Properties predicted by machine learning:

Calculations on a vacancy on the Er sublattice (VEr) in ErP3Zn3 (space group #194) with ML-r2SCAN with HSE06 band edges (remark: further charges may be stable; 4f levels left out) yield a (+/0) defect level above the top of the valence band of 0.05 eV.
With ML-DD-RSH-CAM, we obtain for a F atom occupying an O lattice site (FO) in OSb2Se2 (space group #2) (remark: further charges may be stable) a (+/0) defect level above the top of the valence band of 1.64 eV.
Calculations on a Co atom occupying a Li lattice site (CoLi) in CaGeLi2O4 (space group #121) with ML-DD-RSH-CAM (remark: further charges may be stable) yield a (+/0) defect level above the top of the valence band of 6.19 eV.
With ML-r2SCAN+rVV10 with HSE06 band edges, we obtain for a Cl atom occupying an O lattice site (ClO) in leiteite As2O4Zn (remark: further charges may be stable) a (+/0) defect level above the top of the valence band of 3.17 eV.
Calculations on an I atom occupying a S lattice site (IS) in S3Sc2 (space group #12) with ML-r2SCAN with HSE06 band edges (remark: further charges may be stable) yield a (+/0) defect level above the top of the valence band of 1.91 eV.
Calculations on the Sc interstitial (Sc(i)) in O2Si (space group #20) with ML-HSE06 hybrid DFT (remark: further charges may be stable) yield a (+/0) defect level above the top of the valence band of 6.09 eV.
Calculations on a vacancy on the Br sublattice (VBr) in Bi2Br9Rb3 (space group #53) with ML-DD-RSH-CAM (remark: further charges may be stable) yield a (+/0) defect level above the top of the valence band of 2.87 eV.
Calculations on interstitial O in Ca5Mg10S12O3 (space group Cmc21) with ML-r2SCAN with HSE06 band edges (remark: further charges may be stable) yield a (+/0) defect level above the top of the valence band of 0.53 eV.
Calculations on an In atom occupying a Cd lattice site (InCd) in ordered Hg0.25Cd0.75Te (space group #215) with ML-HSE06 hybrid DFT (remark: further charges may be stable) yield a (+/0) defect level above the top of the valence band of 1.12 eV.
With ML-HSE06 hybrid DFT, we obtain for a Sc atom occupying a Sr lattice site (ScSr) in AuCaPSr (space group #216) (remark: further charges may be stable) a (+/0) defect level above the top of the valence band of 0.62 eV.
Calculations on a vanadium atom occupying an Al lattice site in Al2O3 (space group #12) with ML-HSE06 hybrid DFT (remark: further charges may be stable) yield a (+/0) defect level above the top of the valence band of 2.04 eV.
With ML-DD-RSH-CAM, we obtain for a Ti atom occupying a vanadium lattice site (Ti(V)) in Ag2O11V4 (space group #12) (remark: further charges may be stable) a (+/0) defect level above the top of the valence band of 0.57 eV.
With ML-r2SCAN with HSE06 band edges, we obtain for interstitial O in SrSiO3 (space group P-1) (remark: further charges may be stable) a (+/0) defect level above the top of the valence band of 0.87 eV.
Calculations on the H interstitial (H(i)) in I6Rb2Te (space group #14) with ML-DD-RSH-CAM (remark: further charges may be stable) yield a (+/0) defect level above the top of the valence band of 1.52 eV.
With ML-r2SCAN with HSE06 band edges, we obtain for Si on Sn's site in CsSi2Sn3As3P4 (space group P-4m2) (remark: further charges may be stable) a (+/0) defect level above the top of the valence band of 0.01 eV.
Calculations on a N atom occupying an O lattice site (NO) in CaO3Pt (space group #62) with ML-r2SCAN with HSE06 band edges (remark: further charges may be stable) yield a (+/0) defect level above the top of the valence band of 0.42 eV.
With ML-r2SCAN with HSE06 band edges, we obtain for a vacancy on the O sublattice (VO) in Ge4Mg2O12PbSn (space group #56) (remark: further charges may be stable) a (+/0) defect level above the top of the valence band of 1.34 eV.
With ML-r2SCAN meta-GGA, we obtain for a La atom occupying a Hf lattice site (LaHf) in ferroelectric orthorhombic HfO2 (remark: further charges may be stable) a (+/0) defect level above the top of the valence band of 0.51 eV.
Calculations on antisite Mg on the Te sublattice (MgTe) in Mg3Na2Te4 (space group #6) with ML-r2SCAN+rVV10 with HSE06 band edges (remark: further charges may be stable) yield a (+/0) defect level above the top of the valence band of 1.79 eV.
With ML-DD-RSH-CAM, we obtain for the H interstitial (H(i)) in ordered inverse spinel O4SnZn2 (space group #91) (remark: further charges may be stable) a (+/0) defect level above the top of the valence band of 4.77 eV.
With ML-r2SCAN+rVV10 with HSE06 band edges, we obtain for a P atom occupying a Se lattice site (PSe) in Se2W (space group #194) (remark: further charges may be stable) a (+/0) defect level above the top of the valence band of 0.01 eV.
Calculations on a native Pt interstitial (Pt(i)) in Mg2Pt3Sb3Ta (space group #9) with ML-HSE06 hybrid DFT (remark: further charges may be stable) yield a (+/0) defect level above the top of the valence band of 0.14 eV.
Calculations on a C atom occupying a N lattice site (CN) in CaGeMg3N4 (space group #88) with ML-r2SCAN with HSE06 band edges (remark: further charges may be stable) yield a (+/0) defect level above the top of the valence band of 0.85 eV.
With ML-HSE06 hybrid DFT, we obtain for the Li interstitial (Li(i)) in HfS2 (space group #194) (remark: further charges may be stable) a (+/0) defect level above the top of the valence band of 1.87 eV.
With ML-HSE06 hybrid DFT, we obtain for the H interstitial (H(i)) in O3Rh2 (space group #60) (remark: further charges may be stable) a (+/0) defect level above the top of the valence band of 1.98 eV.
Calculations on F on C's site in GeSi7C8 (space group P-4m2) with ML-r2SCAN with HSE06 band edges (remark: further charges may be stable) yield a (+/0) defect level above the top of the valence band of 2.13 eV.
Calculations on a vacancy on the O sublattice (VO) in La2O9Te2 (space group #2) with ML-HSE06 hybrid DFT (remark: further charges may be stable) yield a (+/0) defect level above the top of the valence band of 1.95 eV.
Calculations on As vacancy in Mg2Si2As3P (space group C2/c) with ML-r2SCAN with HSE06 band edges (remark: further charges may be stable) yield a (+/0) defect level above the top of the valence band of 0.71 eV.
With ML-HSE06 hybrid DFT, we obtain for Sb on Ge's site in Sm4Ge3O12 (space group P1) (remark: further charges may be stable; 4f levels left out) a (+/0) defect level above the top of the valence band of 3.58 eV.
Calculations on a S atom occupying a P lattice site (SP) in AlCa2GeP (space group #11) with ML-HSE06 hybrid DFT (remark: further charges may be stable) yield a (+/0) defect level above the top of the valence band of 0.60 eV.
With ML-r2SCAN with HSE06 band edges, we obtain for a F atom occupying an O lattice site (FO) in Al2Hf3O17SiTe3 (space group #1) (remark: further charges may be stable) a (+/0) defect level above the top of the valence band of 3.26 eV.
Calculations on a S atom occupying a F lattice site (SF) in F4Zr (space group #14) with ML-HSE06 hybrid DFT (remark: further charges may be stable) yield a (+/0) defect level above the top of the valence band of 3.84 eV.